Ta-terminated aluminium diboride-structured tantalum diboride (0001) with a tungsten (110) overlayer; ML-r2SCAN+rVV10 (remark: this method failed a lab check); interface separation energy: 6.21 J/m2
tugarinovite-structured molybdenum dioxide (010) with a ruthenium (0001) overlayer; ML-r2SCAN+rVV10 (remark: this method failed a lab check); interface separation energy: 2.28 J/m2
cubic perovskite-structured potassium magnesium fluoride (110) with an iridium (111) overlayer; ML-r2SCAN+rVV10 (remark: this method failed a lab check); interface separation energy: 0.56 J/m2
Tl(0001) on KTaO3(110) (cubic perovskite structure); ML-r2SCAN+rVV10 (remark: this method failed a lab check); interface separation energy: 0.42 J/m2